According to ML-r2SCAN+rVV10, KGe3AsP2 [P-1] (at 300 K) has a 100 × τ_4ph⁻¹/τ_total⁻¹ for heat-carrying modes of 10.6.